## hexagonal AuSn(10-11)/tetragonal ZrH2(101) stack
ML-r²SCAN+rVV10 results
remark: this method failed a lab check
work of separation: 1.9 J/m^2

## Cmcm Hf3AlN(001) on P63/m Ba4Ta2O9(0001)
ML-r²SCAN+rVV10 results
remark: this method failed a lab check
work of separation: 0.8 J/m^2

## Pm-3m YPt3(100) on P4mm BaTiO3(110)
ML-r²SCAN+rVV10 results
remark: this method failed a lab check
work of separation: 1.8 J/m^2

## trigonal La2O3(0001)/trigonal SiO2(10-10) stack
ML-r²SCAN+rVV10 results
remark: this method failed a lab check
work of separation: 3.0 J/m^2

## tetragonal TiGa3(001)/monoclinic Ir4Si5(001) stack
ML-r²SCAN+rVV10 results
remark: this method failed a lab check
work of separation: 3.1 J/m^2

## Fm-3m Ar(100) on Fm-3m Cu(100), fit 3
ML-r²SCAN+rVV10 results
remark: this method failed a lab check
work of separation: 0.3 J/m^2

## WC-type MoP(10-11)/cubic YSb(100) stack, coincidence cell 2
ML-r²SCAN+rVV10 results
remark: this method failed a lab check
work of separation: 2.0 J/m^2

## monoclinic MgMoO4(110)/cubic Y2O3(110) stack
ML-r²SCAN+rVV10 results
remark: this method failed a lab check
work of separation: 1.1 J/m^2

## P42/mnm GeO2(100) on F-43m TbNiSb(110)
ML-r²SCAN+rVV10 results
remark: this method failed a lab check
work of separation: 1.7 J/m^2

## trigonal CaCd2As2(0001)/rutile IrO2(110) stack
ML-r²SCAN+rVV10 results
remark: this method failed a lab check
work of separation: 1.7 J/m^2

## I4/mmm Pt2Si(112) on P42/mnm TiO2(110)
ML-r²SCAN+rVV10 results
remark: this method failed a lab check
work of separation: 0.8 J/m^2

## hexagonal WN(10-12)/α-Ta(110) stack
ML-r²SCAN+rVV10 results
remark: this method failed a lab check
work of separation: 5.5 J/m^2